# Machine-learning estimates (not simulated directly)

According to ML-r²SCAN, silver permanganate (AgMnO<sub>4</sub>) (space group P1) has a vibrational contribution to the free energy at 200 K of 48.0 meV per atom.
According to ML-r²SCAN, SnPtSc (space group P-62m) has an unscreened free-electron (Drude) plasma energy of 3.03 eV.
At the ML-r²SCAN level, HfIrNiSc (space group F-43m) shows a v<sub>t</sub> of 2.11 km/s.
According to ML-r2SCAN+U, cesium manganese fluoride (CsMnF<sub>3</sub>) (space group P6<sub>3</sub>/mmc) has a lowest energy among non-FM spin configurations, referenced to FM of -28 meV per magnetic atom.